ML estimates (not calculations):

| formula | symmetry | theory | RMS Fermi velocity [×10⁵ m/s] |
|---|---|---|---|
| AlIr₈La₄RhSi₆ | P3 | ML-DFT-r2SCAN | 3.19 |
| Hf₁₀O₄PSi | I4/mcm | ML-DFT-r2SCAN | 3.19 |
| PdSnYZn₂ | Cm | ML-DFT-r2SCAN | 6.71 |
| AuCo₂Mg₃ | Cmmm | ML-DFT-r2SCAN | 7.36 |
| Ag₉Ba₃Zn₂ | Immm | ML-DFT-r2SCAN | 5.88 |
| Ca₃InZn₃ | C2/m | ML-DFT-r2SCAN | 4.63 |
| AlYZn | P-62m | ML-DFT-r2SCAN | 4.53 |
| Ni2AuSn2Sb2 | R-3m | ML-DFT-r2SCAN | 7.61 |
| Mn₂NZn | C2/m | ML-DFT-r2SCAN | 3.30 |
| Ag₂AlTi | P2/m | ML-DFT-r2SCAN | 5.00 |
| CuF₆K₂Tl | P2₁/c | ML-DFT-r2SCAN | 2.70 |
| HoMg2Ti35Cu9W | Cm | ML-DFT-r2SCAN | 1.34 |